{"compound": "Pm-3m TlCl (100)/I4/mmm SnF₄ (001) heterostructure", "method": "ML-r2SCAN+rVV10 with HSE06 band edges", "valence band lineup (TlCl measured from SnF₄) [eV]": 5.36}
{"compound": "Fdd2 Ag₂O₃ (010)/R-3 CaSnO₃ (0001) heterostructure", "method": "ML-r2SCAN+rVV10 with HSE06 band edges", "valence band lineup (Ag₂O₃ measured from CaSnO₃) [eV]": 0.14}
{"compound": "P63mc CdS(11-20) on Fd-3m Co3O4(100)", "method": "ML-r2SCAN+rVV10 with HSE06 band edges", "valence band lineup (CdS measured from Co₃O₄) [eV]": 0.14}
{"compound": "Fm-3m KF (100)/P-3m1 BaMg₂As₂ (10-11) heterostructure", "method": "ML-r2SCAN+rVV10 with HSE06 band edges", "valence band lineup (KF measured from BaMg₂As₂) [eV]": -5.84}
{"compound": "Cmcm InPO₄ (011)/I4/mcm Sr₃SiO₅ (001) heterostructure, lattice match 3", "method": "ML-r2SCAN+rVV10 with HSE06 band edges", "valence band lineup (InPO₄ measured from Sr₃SiO₅) [eV]": -2.24}
{"compound": "Fm-3m BaSe (100)/P4₃2₁2 Y₂Ge₂O₇ (001) heterostructure", "method": "ML-r2SCAN+rVV10 with HSE06 band edges", "valence band lineup (BaSe measured from Y₂Ge₂O₇) [eV]": 3.08}
{"compound": "P4mm BaTiO3(100) on P42/nmc ZrO2(101)", "method": "ML-r2SCAN+rVV10 with HSE06 band edges", "valence band lineup (BaTiO₃ measured from ZrO₂) [eV]": 0.90}
{"compound": "P4₂/mnm SnO₂ (100)/R-3c AlF₃ (10-14) heterostructure", "method": "ML-r2SCAN+rVV10 with HSE06 band edges", "valence band lineup (SnO₂ measured from AlF₃) [eV]": 2.46}
{"compound": "P3₁21 GeO₂ (10-11)/Pa-3 SrN₂O₆ (110) heterostructure", "method": "ML-r2SCAN+rVV10 with HSE06 band edges", "valence band lineup (GeO₂ measured from SrN₂O₆) [eV]": -0.08}
{"compound": "P2₁/m PbTi₃O₇ (100)/P2₁/c CaSbO₃ (10-1) heterostructure", "method": "ML-r2SCAN+rVV10 with HSE06 band edges", "valence band lineup (PbTi₃O₇ measured from CaSbO₃) [eV]": -0.79}
{"compound": "P-3m1 Ge₂As₂Te₅ (0001)/P-1 HfZrO₄ (001) [baddeleyite (001)] heterostructure", "method": "ML-r2SCAN+rVV10 with HSE06 band edges", "valence band lineup (Ge₂As₂Te₅ measured from HfZrO₄) [eV]": 3.09}
{"compound": "P-3m1 SrMg₂Bi₂ (0001)/P6₃/mmc MoS₂ (0001) heterostructure", "method": "ML-r2SCAN+rVV10 with HSE06 band edges", "valence band lineup (SrMg₂Bi₂ measured from MoS₂) [eV]": 1.62}